All results below come from a machine-learned surrogate that estimates what the named method would give; none is a calculation or measurement. Some random noise has been added.

The ML-estimated DFT (r2SCAN) relaxed interfacial work of separation for Rh(001) on LaAlO3(10-10) (rhombohedral perovskite structure) with 8.6 atoms of Cl per square nanometre where the two meet (remark: not checked against measurements) is 0.4 J/m^2.
Entry for one Li atom in an interstitial position at the interface of Mo3Ge on Si(100) (remark: an idealized interface): ML-estimated DFT (r2SCAN) segregation energy (negative when the best interface site is more stable than a site inside the semiconductor) = -0.92 eV.
If ML-estimated hybrid DFT (HSE06) is used for a single Sc atom replacing Te directly beside the V_Mo defect in MoTe2 monolayer, the resulting pair stabilization energy (energy saved by combining two neutral defects into a neutral complex) is 2.4 eV.
Q: What is the ML-estimated hybrid DFT (HSE06) binding energy of the complex for neutral pair from neutral constituents (> 0 is attractive) for Ag on Si's site next to Mn on Si's site in diamond cubic Si (Fd-3m)? A: 0.44 eV.
Turning to a v_O-Na_i pair in alpha-aluminium oxide, the ML-estimated hybrid DFT (HSE06) pair binding energy for neutral pair from neutral constituents (positive = bound) amounts to 2.2 eV.
The ML-estimated hybrid DFT (HSE06) value of the binding energy (positive if they attract) (between neutral defects) for a complex of a Cr interstitial and Si-site In in zinc-blende Si0.5Ge0.5 (alloy in an ordered configuration) is 1.3 eV.
Result for the Cr_i defect at the plane of contact between CaSi (CrB type) and Si(110) (remark: an idealized interface), ML-estimated DFT (r2SCAN) level, energy of segregation (dopant at the optimal interface site minus dopant in the semiconductor): -0.67 eV.
